Estimated by a model fitted to DFT

- Pm-3m VIr3(100)/P4/mmm FePt(100) interface: estimated r2SCAN+rVV10 work of interfacial separation 5.6 J m⁻²
- C2/m Sr2Ru3O10(10-1)/Fm-3m Co2MnGe(100) interface: estimated r2SCAN+rVV10 work of interfacial separation 3.82 J m⁻²